Approximate values: calculated results with some random noise added.

Approximate r²SCAN predicts the lowest energy found relative to the nearest pair (charge -2, 3.61 Å apart) for a magnesium-on-silicon substitution paired with a silicon-on-carbon antisite defect in 4H-SiC to be about -0.44 eV.
At the approximate r²SCAN+rVV10 with HSE06 band edges level, the valence offset (film less substrate) for a MgNb₂O₆(100)/LaYO₃(110) junction is about -0.95 eV.
The approximate HSE06 functional places the migration barrier (within the (0 0 1) plane) for arsenic hopping between interstitial positions in bulk 2H-WS₂ (singly positive, unpaired electrons: 2) (remark: r2SCAN's barrier changed by -0.22 eV from the smaller supercell to the larger, so it may not be converged in the cell's size) at 0.21 eV.
Here the electron barrier from the lower sheet into the upper for a MoTeSe/MoSeTe van der Waals heterostructure is given by approximate r²SCAN+rVV10 with HSE06 band edges as about -0.35 eV.
For the selenium interstitial at site 3 (3 Ti, 3 Ge and 2 Si neighbours) in an amorphous Ti₀.₅₀(Si,Ge)0.50 contact layer on Si₀.₅Ge₀.₅ (sample 5), the shift of the electron barrier at the approximate r²SCAN (VASP, relaxed) level of theory is about 0.1 eV.
In approximate r²SCAN+rVV10 with HSE06 band edges, the hole barrier associated with I4/mcm Ta2Ni(211) on Pnma SnSe(100) (remark: this method failed a lab check: a barrier's change between two metals on one substrate) is about 1.15 eV.
Property: top of the highest hop in which the guest moves; system: V_Ta-mediated Ti_Ta diffusion in rock-salt TaC (remark: The lowest form has the vacancy as far from the guest as the definition allows, so they may repel, and be kept together only by the definition); approximate r²SCAN value: 4.4 eV.
Note that the approximate HSE06 binding energy (positive if they attract) (C_O(-2) + Ga_Si(-1) → C_O–Ga_Si(-3)) for a carbon-on-oxygen substitution paired with a gallium-on-silicon substitution in low quartz (SiO₂) (remark: C_O–Ga_Si(-3) may not be converged; C_O–Ga_Si can rearrange into a lower defect) is -1.32 eV.
In the case of the aluminum impurity occupying silicon site 3 in plane 5, surrounded by 4 Si, at an amorphous Ti₀.₅₀Si₀.₅₀ contact on silicon (wide sample 3), the segregation energy from the bulk from approximate r²SCAN (VASP, relaxed) is about -0.70 eV.
Note on a lithium-on-gallium substitution paired with a zinc-on-gallium substitution in β-Ga₂O₃: transition level below conduction band (-2/-3) with approximate HSE06 is 1.92 eV.
For a carbon-on-oxygen substitution paired with a lanthanum-on-hafnium substitution in HfZrO₄ (Pc, chemically ordered alloy), approximate HSE06 gives the metastable transition level below conduction band (+1/0) as about 2.01 eV.
Based on approximate r²SCAN with HSE06 band edges, the hole barrier for a film of ZrPt₃ on Si(001) (remark: this method failed its lab check) is estimated at 0.47 eV.
